Surrogate-model predictions for known or invented materials

With ML-r²SCAN, we obtain for a neutral O vacancy in Mg2Ge3O8 (space group P-1) (O-rich) a defect formation enthalpy ΔH_f of 4.53 eV.